Rough figures, taken from calculations and perturbed at random

When the complex formed by a Ca dopant on a Ga site and F at an interstitial site (Ca<sub>Ga</sub>–F<sub>i</sub>) in gallium nitride (GaN) is calculated with approximate HSE06 (remark: Ca_Ga–F_i can rearrange into a lower defect), the transition level above valence band (-1/-2) is 0.69 eV.